The numbers that follow are not calculations or measurements: all are machine-learned estimates of what the specified method would give. Some random noise has been added.

In the case of the RuAl(110)/MoB(112) stack with 2.6e14 Al atoms per square centimetre between the layers (remark: this method has passed no lab check, and failed one on pairs that react), the relaxed separation work from surrogate r2SCAN+rVV10 is 3.44 J m-2.
[surrogate r2SCAN+rVV10] The film-substrate work of separation (including relaxation, with the impurity remaining on the surface where it is more stable) for Pt(111)/La2O3(0001) with B at 0.38 monolayer coverage between film and substrate (remark: this method failed a lab check: a work of adhesion's change between two substrates) is 1.70 J m-2.
Checked the surrogate r2SCAN+rVV10 separation energy per unit area (after relaxation, impurity kept on the side that minimizes the energy) for TiAl(101) bonded to YF3(010) with 2.7 S atoms per square nanometre in between (remark: this method failed a lab check: a work of adhesion's change between two substrates) and got 0.42 J m-2.
Turning to Os(0001) on Nb2O5(111) with a sheet density of 9.9e14 Mn atoms per cm² trapped beneath the film (remark: this method failed a lab check: a work of adhesion's change between two substrates), the surrogate r2SCAN+rVV10 relaxed interfacial work of separation amounts to 2.66 J m-2.
Property: separation energy per unit area (after relaxation, impurity kept on the side that minimizes the energy); system: TiAl-terminated Ti3AlN(111) coated with Nb(110), with H at an areal density of 4.0 nm^-2 at the boundary (remark: this method has passed no lab check, and failed one on pairs that react); surrogate r2SCAN+rVV10 value: 4.1 J m-2.
Here the separation energy per unit area (after relaxation, impurity kept on the side that minimizes the energy) for the RuAl(110)-on-VC(110) interface carrying 8.3 atoms of F per square nanometre (remark: not checked against measurements) is given by surrogate r²SCAN as about 1.89 J m-2.
In the case of the Pd(001)-on-CdF2(111) interface carrying an amount of C equivalent to 0.93 ML (remark: not checked against measurements), the relaxed separation work from surrogate r²SCAN is 0.31 J m-2.
Checked the surrogate r²SCAN relaxed work of separation (cost per unit area of detaching the film, with the impurity on the more favourable face) for a film of Ir(001) on IrO2(101) with 1.0e15 Mg atoms per square centimetre at the interface (remark: not checked against measurements) and got 1.89 J m-2.
For the Bi(0001)/LaB6(111) stack with 10.1 Cl atoms per square nanometre between the layers (remark: not checked against measurements), we find the surrogate r²SCAN work of separation (relaxed separated slabs minus the joined interface, per unit area, with the impurity on its preferred side) to be about 0.3 J m-2.
With exchange and correlation described by surrogate r²SCAN, the separation energy per unit area (after relaxation, impurity kept on the side that minimizes the energy) for Nb(110) deposited over 13.3 atoms of Zr per square nanometre on YF3(010) (remark: not checked against measurements) is 0.8 J m-2.
The entry for the interface between Sr(111) and TaN-terminated Ta2N(-12-11) containing 5.9e14 H atoms per square centimetre (remark: not checked against measurements) records the surrogate r²SCAN interfacial work of separation as about 1.5 J m-2.
For an overlayer of Cu(001) on VSi-terminated V3Si(001) with 5.7e14 atoms/cm² of H at the buried interface (remark: this method has passed no lab check, and failed one on pairs that react), surrogate r2SCAN+rVV10 gives the relaxed separation work (lower of the values for leaving the impurity on the film or on the substrate) as 2.86 J m-2.
The surrogate r2SCAN+rVV10 number for the interfacial work of separation (both surfaces relaxed, impurity retained by the one that binds it more strongly) of the Sb(0001)-on-WO2(111) interface carrying 1.2e15 N atoms per square centimetre (remark: this method has passed no lab check, and failed one on pairs that react) is about 0.4 J m-2.
The surrogate r²SCAN functional places the relaxed work of separation (impurity left on the energetically preferred surface) for an overlayer of Ru(0001) on C54-type TiSi2(010) with a sheet density of 1.2e15 C atoms per cm² at the buried interface (remark: not checked against measurements) at 2.8 J m-2.
